Estimates for ideal, clean interfaces

When In2O3(0001) (corundum structure) with an Ag(111) overlayer is calculated with estimated r2SCAN+rVV10 (remark: this method failed a lab check: a work of adhesion's change between two substrates), the interface separation energy is 1.21 J/m2. We ran estimated r2SCAN+rVV10 on TiSi2(010) [Cmcm] deposited on Nb(110) and found that its work of separation per unit area is 4.55 J/m2.